Approximate values from a learned model (not first-principles results).

Formula; Symmetry; Case; Functional; Remark; Result
Na5Li3Ti2S8; C2/c; H on S's site, in the growth that favours it most; ML-r2SCAN with HSE06 band edges; further charges may be stable; defect formation energy E^f for a mid-gap Fermi level 1.41 eV
BiCO3; Pnma; Va_O, at the defect's most favorable μ limit; ML-r2SCAN with HSE06 band edges; further charges may be stable; defect formation energy E^f for a mid-gap Fermi level 1.31 eV
Sr(OH)Br; Pnma; Va_H, at the defect's most favorable μ limit; ML-r2SCAN with HSE06 band edges; further charges may be stable; defect formation energy E^f for a mid-gap Fermi level 0.89 eV
Ag2 Ba1 F2 Sr1 Te2; P4mm; Nd replacing Ag, in the growth that favours it most; ML-r2SCAN with HSE06 band edges; further charges may be stable; defect formation energy E^f for a mid-gap Fermi level 3.88 eV
AgBe4SbO7; P6_3mc; Va_Be, at the defect's most favorable μ limit; ML-r2SCAN with HSE06 band edges; further charges may be stable; defect formation energy E^f for a mid-gap Fermi level 1.44 eV
CuMg2AlSe4; I-42m; Ni on Mg's site, in the growth that favours it most; ML-r2SCAN with HSE06 band edges; further charges may be stable; defect formation energy E^f for a mid-gap Fermi level 0.44 eV
BeTiN2; P-43n; C on N's site, in the growth that favours it most; ML-r2SCAN with HSE06 band edges; further charges may be stable; defect formation energy E^f for a mid-gap Fermi level 1.95 eV
GaTaO4; I4_1/a; Ga_i, at the defect's most favorable μ limit; ML-r2SCAN with HSE06 band edges; further charges may be stable; defect formation energy E^f for a mid-gap Fermi level 1.46 eV
BaHo2O4; Pnma; interstitial O, in the growth that favours it most; ML-r2SCAN+rVV10 with HSE06 band edges; further charges may be stable; defect formation energy E^f for a mid-gap Fermi level 1.60 eV
Rb7TlO12; C222_1; Cl_O, at the defect's most favorable μ limit; ML-r2SCAN+rVV10 with HSE06 band edges; further charges may be stable; defect formation energy E^f for a mid-gap Fermi level 1.54 eV
BaGa4O7; Pmn2_1; Mg_Ga, at the defect's most favorable μ limit; ML-r2SCAN with HSE06 band edges; further charges may be stable; defect formation energy E^f for a mid-gap Fermi level 1.21 eV
TmOF; R-3m; Va_O, at the defect's most favorable μ limit; ML-r2SCAN with HSE06 band edges; further charges may be stable; defect formation energy E^f for a mid-gap Fermi level -1.38 eV
I2 N2 Pb1; C2/m; Sm replacing Pb, in the growth that favours it most; ML-r2SCAN with HSE06 band edges; further charges may be stable; defect formation energy E^f for a mid-gap Fermi level 0.62 eV
MnBe3S4; R3m; Va_S, at the defect's most favorable μ limit; ML-r2SCAN with HSE06 band edges; further charges may be stable; defect formation energy E^f for a mid-gap Fermi level 1.59 eV
Na3Ca3AlP4; P6_3mc; C_P; an ML model of the study of a defect (r2SCAN, against HSE06's band edges, with one trapped carrier's self-interaction removed); further charges may be stable; defect formation energy at mid-gap under the most favorable growth conditions 2.25 eV
LaScO3; P63cm; interstitial H, in the growth that favours it most; ML-r2SCAN with HSE06 band edges; further charges may be stable; defect formation energy E^f for a mid-gap Fermi level 0.44 eV
Ba5Ge2N6; P2_12_12_1; K_Ba; an ML model of the study of a defect (r2SCAN, against HSE06's band edges); further charges may be stable; defect formation energy at mid-gap under the most favorable growth conditions 1.18 eV
Sr4SbAsO; I4mm; N_O, at the defect's most favorable μ limit; ML-r2SCAN+rVV10 with HSE06 band edges; further charges may be stable; defect formation energy E^f for a mid-gap Fermi level 0.16 eV
ordered Mg0.25Zn0.75Te0.25S0.75; Cm; Mg_i, at the defect's most favorable μ limit; ML-r2SCAN+rVV10 with HSE06 band edges; further charges may be stable; defect formation energy E^f for a mid-gap Fermi level 2.10 eV
Ba3SeTe2; P-3m1; interstitial Ba, in the growth that favours it most; ML-r2SCAN with HSE06 band edges; further charges may be stable; defect formation energy E^f for a mid-gap Fermi level 1.25 eV
BaGa2GeTe5; P2_1; Pt_Te, at the defect's most favorable μ limit; ML-r2SCAN with HSE06 band edges; further charges may be stable; defect formation energy E^f for a mid-gap Fermi level 1.94 eV
NaSr4SiS4; P-42m; Va_S, at the defect's most favorable μ limit; ML-r2SCAN+rVV10 with HSE06 band edges; further charges may be stable; defect formation energy E^f for a mid-gap Fermi level 1.02 eV
ErMoO4F; C2/m; Va_F, at the defect's most favorable μ limit; ML-r2SCAN with HSE06 band edges; further charges may be stable; defect formation energy E^f for a mid-gap Fermi level -0.74 eV
ZrSiO4; I4_1/a; Na_i, at the defect's most favorable μ limit; ML-r2SCAN with HSE06 band edges; further charges may be stable; defect formation energy E^f for a mid-gap Fermi level 3.27 eV